Learned estimates of DFT results for materials that may not exist (not calculations)

We ran ML-DFT-r2SCAN on yttrium cobalt germanide (Y$_5$Co$_3$Ge$_5$) [#63] and found that its bulk modulus is 92 GPa.